Crystal	Space group	Method	Predicted V(∂Eg^dir/∂V) [eV]
NiV3(WO4)4	P1	ML-r2SCAN+U	1.58